According to ML-r2SCAN+rVV10, ZrNCl monolayer on a Pd(110) electrode has an ideal work of separation (unrelaxed) of 0.65 J m⁻².